Machine-learning estimates, not calculations

| Formula | System | Theory | Remark | Result |
|---|---|---|---|---|
| 4H-SiC | Ga on C's site next to S on C's site | surrogate HSE06 | shallow levels aren't counted | transition level above valence band (0/-1) 3.05 eV |
| monoclinic Ga2O3 | C_O substitutional defect in the first coordination shell of C at a site normally held by Ga | ML-HSE06 | shallow levels aren't counted | +3/+1 level relative to the VBM 2.5 eV |